Sr2Al2O5 in P21/c by ML-r²SCAN shifted to the HSE06 gap → photovoltaic efficiency limit of a 0.5 μm film from direct optical transitions 0.0 %
Li2HgOI2 in Cmc21 by ML-r²SCAN+rVV10 shifted to the HSE06 gap → photovoltaic efficiency limit of a 0.5 μm film from direct optical transitions 0.9 %
Nd4Fe9O17 in P1 by ML-r²SCAN+U shifted to the HSE06 gap → photovoltaic efficiency limit of a 0.5 μm film from direct optical transitions 23.5 %
Sr3Sn2S7 in Pbam by ML-r²SCAN+rVV10 shifted to the HSE06 gap → photovoltaic efficiency limit of a 0.5 μm film from direct optical transitions 21.7 %
GaPN3H9 in P21/c by ML-r²SCAN+rVV10 shifted to the HSE06 gap → photovoltaic efficiency limit of a 0.5 μm film from direct optical transitions 0.0 %
Bi2S5 in P-1 by ML-r²SCAN+rVV10 shifted to the HSE06 gap → photovoltaic efficiency limit of a 0.5 μm film from direct optical transitions 24.0 %
GeOSe in P-4 by ML-r²SCAN shifted to the HSE06 gap → photovoltaic efficiency limit of a 0.5 μm film from direct optical transitions 3.3 %
Ta4Ga5Bi3Pd4O30 in C2 by ML-r²SCAN shifted to the HSE06 gap → photovoltaic efficiency limit of a 0.5 μm film from direct optical transitions 5.5 %
AgInGeTe4 in I-4 by ML-r²SCAN+rVV10 shifted to the HSE06 gap → photovoltaic efficiency limit of a 0.5 μm film from direct optical transitions 25.3 %
K2RuCl2F4 in P-1 by ML-r²SCAN shifted to the HSE06 gap → photovoltaic efficiency limit of a 0.5 μm film from direct optical transitions 3.2 %
SrLi8CaCl12 in P-1 by ML-r²SCAN shifted to the HSE06 gap → photovoltaic efficiency limit of a 0.5 μm film from direct optical transitions 0.0 %
Rb2TlYBr6 in P21/c by ML-r²SCAN shifted to the HSE06 gap+SOC → photovoltaic efficiency limit of a 0.5 μm film from direct optical transitions 0.0 %